Calculated results with some random noise added

N on O's site next to interstitial Na in α-quartz SiO2 was studied in approximate HSE06 (remark: the host may rearrange around N_O–Na_i(-2); some electrons of N_O–Na_i(-2) may be the host's own; the host may rearrange around Na_i(-1)), where its energy released by the reaction N_O(-1) + Na_i(-1) → N_O–Na_i(-2) equals 0.16 eV.
Within approximate HSE06, a nearest-neighbor pair of a Zn_Al substitution and a Ge_Al substitution in wurtzite AlN is found to have a binding energy (positive if they attract) (Ge_Al(+1) + Zn_Al(0) → Ge_Al–Zn_Al(+1)) of 0.11 eV.
Ge at a Ga site beside Fe in place of one Ga atom in wurtzite GaN was studied in approximate HSE06, where its binding energy (positive if they attract) (Fe_Ga(-1) + Ge_Ga(+1) → Fe_Ga–Ge_Ga(0)) equals 0.58 eV.
Within approximate HSE06, Si on the Ga sublattice adjacent to F at a site normally held by O in β-Ga2O3 (space group C2/m) is found to have a binding energy, neutral complex from neutral partners of -0.67 eV.
Within approximate HSE06, one Zr atom in place of a host In atom next to a single O interstitial in bixbyite In2O3 is found to have a pair binding energy at total charge +1 of 0.56 eV.
Within approximate HSE06, B on the Ge site paired with a Ga_Ge substitution in diamond-cubic Ge (space group Fd-3m) is found to have an association energy for B_Ge(-1) + Ga_Ge(-1) → B_Ge–Ga_Ge(-2) of -0.15 eV.
The first-neighbour pair formed by an extra H atom between lattice sites and Ga on the Ti sublattice in rutile TiO2 was studied in approximate HSE06 (remark: sensitive to the host's soft mode), where its binding energy at E_F = the host's own trapped electron's level equals -0.25 eV.
Within approximate HSE06, Cu on Ga's site next to Ga on As's site in cubic GaAs (remark: Cu_Ga–Ga_As(+2) can rearrange into a lower defect; Cu_Ga–Ga_As can rearrange into a lower defect) is found to have a binding energy (positive if they attract) (Cu_Ga(0) + Ga_As(+1) + h⁺ → Cu_Ga–Ga_As(+2)) of 2.32 eV.
Within approximate HSE06, the Te vacancy adjacent to the Te monovacancy in ZnTe (space group F-43m) (remark: v_Te–v_Te can rearrange into a lower defect; v_Te can rearrange into a lower defect) is found to have a fixed-charge binding energy for v_Te(+2) + v_Te(+2) → v_Te–v_Te(+4) of -1.22 eV.
Zr on Hf's site next to Zr on Hf's site in ferroelectric orthorhombic HfO2 was studied in approximate HSE06, where its equilibrium binding energy at mid-gap equals 0.35 eV.
Within approximate HSE06, F on O's site next to W on Hf's site in Hf0.5Zr0.5O2 in hafnia's polar orthorhombic form, with Hf and Zr in alternate (001) planes is found to have a binding energy (attraction positive) for F_O(+1) + W_Hf(+2) → F_O–W_Hf(+3) of -0.51 eV.
The W monovacancy with Cl on the Se sublattice as its nearest neighbour in 2H-WSe2 (space group P63/mmc) was studied in approximate HSE06, where its binding energy with pair and constituents neutral equals 1.5 eV.
A Mg_Al substitution next to nitrogen on the oxygen site in rhombohedral LaAlO3 was studied in approximate HSE06, where its binding energy (attraction positive) for Mg_Al(-1) + N_O(-1) → Mg_Al–N_O(-2) equals -0.37 eV.
Within approximate HSE06, N on O's site next to interstitial H in Si2N2O (space group Cmc21) is found to have a binding energy (positive if they attract) (between neutral defects) of 5.5 eV.
P on Si's site next to interstitial H in hafnon, HfSiO4 was studied in approximate HSE06 (remark: some electrons of P_Si–H_i(-4) may be the host's own; some electrons of P_Si(-3) may be the host's own), where its binding energy (positive if they attract) (P_Si(-3) + H_i(-1) → P_Si–H_i(-4)) equals -0.14 eV.
The La-on-Ca substitution and the F interstitial on neighbouring sites in CaF2 (space group Fm-3m) was studied in approximate HSE06 (remark: the host may rearrange around La_Ca–F_i(-2); the host may rearrange around La_Ca(-1)), where its energy released by the reaction La_Ca(-1) + F_i(-1) → La_Ca–F_i(-2) equals -0.1 eV.
Zn on Cu's site next to a vacancy of O in cuprite (Cu2O) was studied in approximate HSE06, where its binding energy (positive if they attract) (between neutral defects) equals 0.55 eV.
The Au_Si-N_Si pair in diamond cubic Si was studied in approximate HSE06, where its binding energy with pair and constituents neutral equals 1.83 eV.
A single O vacancy in the first coordination shell of substitutional Ti on the Mg site in rock-salt MgO was studied in approximate HSE06, where its binding energy of the +1 complex equals 0.19 eV.
The Mg_B-O_N complex in cubic BN was studied in approximate HSE06, where its defect-pair binding energy for Mg_B(-1) + O_N(+1) → Mg_B–O_N(0) equals 2.2 eV.
The O_i-O_i complex in hexagonal La2O3 was studied in approximate HSE06, where its stabilization energy of the pair in O_i(-2) + O_i(-2) → O_i–O_i(-4) equals 0.24 eV.
Within approximate HSE06, a vacant cadmium site beside silver on the cadmium site in zinc-blende CdTe (remark: Ag_Cd–v_Cd(-3) is lower with its parts further apart; Ag_Cd–v_Cd can rearrange into a lower defect) is found to have a pair binding energy at total charge -3 of -0.41 eV.
Niobium substituting for molybdenum beside nitrogen on the sulfur site in 2H-MoS2 (space group P63/mmc) was studied in approximate HSE06, where its binding energy at E_F = the conduction band's bottom equals -0.39 eV.
Within approximate HSE06, Sb on Ge's site next to a vacancy of Ge in tetragonal GeO2 (remark: the host may rearrange around Sb_Ge–v_Ge(0); the host may rearrange around v_Ge(-1); v_Ge can rearrange into a lower defect) is found to have a defect-pair binding energy for Sb_Ge(+1) + v_Ge(-1) → Sb_Ge–v_Ge(0) of 0.98 eV.
Within approximate HSE06, the 1NN complex of an interstitial H atom with C on the Si sublattice in 3C-SiC (space group F-43m) is found to have a complex binding energy with E_F at the valence band's top of 1.42 eV.
Within approximate HSE06, a C atom occupying an O site next to a Ge atom occupying a Zr site in monoclinic ZrO2 (remark: the host may rearrange around C_O(+4)) is found to have an energy gain upon C_O(+4) + Ge_Zr(0) → C_O–Ge_Zr(+4) of 2.5 eV.
Cu on the Zn site paired with S replacing an O atom in B4 ZnO was studied in approximate HSE06 (remark: Cu_Zn–S_O can rearrange into a lower defect), where its neutral complex dissociation energy equals 0.42 eV.
The Al_Zn-V_O complex in crystalline InGaZnO4, with Ga and Zn ordered in rows was studied in approximate HSE06, where its E_B (neutral) equals -0.81 eV.
Al substituting for Y paired with substitutional Al on the Y sublattice in C-type Y2O3 was studied in approximate HSE06, where its E_B (neutral) equals 0.07 eV.
The V_O-V_O pair in rutile SnO2 was studied in approximate HSE06 (remark: v_O–v_O(+4) may not be converged), where its energy gain upon v_O(+2) + v_O(+2) → v_O–v_O(+4) equals -0.89 eV.
The nearest-neighbour configuration of Ti on the Si sublattice and a vacant N site in β-Si3N4 was studied in approximate HSE06, where its binding energy for all-neutral constituents equals 1.94 eV.
Within approximate HSE06, the Be_Al-Be_Al complex in B3 AlAs is found to have an energy gain upon Be_Al(-1) + Be_Al(-1) + 2 h⁺ → Be_Al–Be_Al(0) of -0.12 eV.